| Formula | Functional | Remark | Static relative permittivity |
|---|---|---|---|
| amorphous Nb64Ge36 oxide | ML-r²SCAN | a learned potential made the glass | 14.0 |
| amorphous tantalum gallium oxide (Ga/(Ta+Ga) = 0.15) | ML-r²SCAN | a learned potential made the glass | 16.8 |
| amorphous gallium zinc hafnium indium oxide (Zn/(Ga+Zn+Hf+In) = 0.12, Hf/(Ga+Zn+Hf+In) = 0.11, In/(Ga+Zn+Hf+In) = 0.08) | ML-r²SCAN | a learned potential made the glass | 12.8 |
| amorphous phosphorus aluminum silicon oxide (Al/(P+Al+Si) = 0.29, Si/(P+Al+Si) = 0.16) | ML-r²SCAN | a learned potential made the glass | 4.45 |
| amorphous La40Ni38Nb22 oxide | ML-r²SCAN | a learned potential made the glass | 21.0 |
| a-Se–S (39 at.% Se and 61 at.% S) | ML-r²SCAN | a learned potential made the glass | 5.78 |
| amorphous zinc indium silicon oxide (In/(Zn+In+Si) = 0.25, Si/(Zn+In+Si) = 0.07) | ML-r²SCAN | a learned potential made the glass | 12.9 |
| a-Ge–Te–Se (24 at.% Ge, 17 at.% Te and 59 at.% Se) | ML-r²SCAN | a learned potential made the glass | 10.3 |
| amorphous Zr85Al15 oxide | ML-r²SCAN | a learned potential made the glass | 21.9 |
| amorphous niobium tantalum titanium oxide (Ta/(Nb+Ta+Ti) = 0.14, Ti/(Nb+Ta+Ti) = 0.13) | ML-r²SCAN | a learned potential made the glass | 24.3 |
| amorphous tin indium hafnium oxide (In/(Sn+In+Hf) = 0.26, Hf/(Sn+In+Hf) = 0.19) | ML-r²SCAN | a learned potential made the glass | 15.8 |
| amorphous indium germanium gallium oxide (Ge/(In+Ge+Ga) = 0.4, Ga/(In+Ge+Ga) = 0.07) | ML-r²SCAN | a learned potential made the glass | 12.6 |
| amorphous Nb59Te23Zr18 oxide | ML-r²SCAN | a learned potential made the glass | 23.0 |
| amorphous lanthanum silicon boron oxide (Si/(La+Si+B) = 0.36, B/(La+Si+B) = 0.22) | ML-r²SCAN | a learned potential made the glass | 12.5 |
| amorphous zinc lanthanum aluminum oxide (La/(Zn+La+Al) = 0.09, Al/(Zn+La+Al) = 0.08) | ML-r²SCAN | a learned potential made the glass | 13.5 |
| amorphous Zr47Hf44Sr9 oxynitride with 13% N | ML-r²SCAN | a learned potential made the glass | 21.8 |
| a-As–Te–Se (31 at.% As, 51 at.% Te and 18 at.% Se) | ML-r²SCAN | a learned potential made the glass | 23.1 |
| amorphous zirconium lanthanum lutetium barium oxide (La/(Zr+La+Lu+Ba) = 0.2, Lu/(Zr+La+Lu+Ba) = 0.16, Ba/(Zr+La+Lu+Ba) = 0.15) | ML-r²SCAN | a learned potential made the glass | 20.3 |
| amorphous tantalum titanium boron oxide (Ti/(Ta+Ti+B) = 0.4, B/(Ta+Ti+B) = 0.15) | ML-r²SCAN | a learned potential made the glass | 19.5 |
| amorphous germanium niobium oxide (Nb/(Ge+Nb) = 0.4) | ML-r²SCAN | a learned potential made the glass | 9.9 |
| amorphous Ga27Si73 | ML-r²SCAN | a learned potential made the glass | 16.0 |
| a-Ta–Si–B–C (18 at.% Ta, 19 at.% Si, 41 at.% B and 22 at.% C, density 1.909 g/cm³) | ML-r²SCAN | a learned potential made the glass | 16.3 |
| a-ZrAlON (30.1 at.% Zr, 8.5 at.% Al, 38 at.% O and 23.3 at.% N) | ML-r²SCAN | a learned potential made the glass | 24.5 |
| amorphous aluminum tantalum yttrium oxide (Ta/(Al+Ta+Y) = 0.36, Y/(Al+Ta+Y) = 0.15) | ML-r²SCAN | a learned potential made the glass | 13.6 |
| amorphous indium tin gallium zinc oxide (Sn/(In+Sn+Ga+Zn) = 0.18, Ga/(In+Sn+Ga+Zn) = 0.17, Zn/(In+Sn+Ga+Zn) = 0.13) | ML-r²SCAN | a learned potential made the glass | 15.1 |
| amorphous aluminum sodium hafnium oxide (Na/(Al+Na+Hf) = 0.32, Hf/(Al+Na+Hf) = 0.13) | ML-r²SCAN | a learned potential made the glass | 9.0 |
| a-LaYHfON (16.5 at.% La, 15.7 at.% Y, 9.1 at.% Hf, 43.5 at.% O and 15.3 at.% N) | ML-r²SCAN | a learned potential made the glass | 23.1 |
| a-SiZrHfON (19.7 at.% Si, 10.2 at.% Zr, 7.9 at.% Hf, 35.5 at.% O and 26.7 at.% N) | ML-r²SCAN | a learned potential made the glass | 14.2 |
| a-Nb–Ge–As–Se (38 at.% Nb, 23 at.% Ge, 36 at.% As and 3 at.% Se) | ML-r²SCAN | a learned potential made the glass | 18.8 |
| amorphous La21As46Te33 | ML-r²SCAN | a learned potential made the glass | 24.2 |
| amorphous zinc germanium hafnium tin oxide (Ge/(Zn+Ge+Hf+Sn) = 0.15, Hf/(Zn+Ge+Hf+Sn) = 0.09, Sn/(Zn+Ge+Hf+Sn) = 0.07) | ML-r²SCAN | a learned potential made the glass | 13.3 |
| amorphous germanium silicon oxide (Ge<sub>0.68</sub>Si<sub>0.32</sub>O<sub>2</sub>) | ML-r²SCAN | a learned potential made the glass | 4.94 |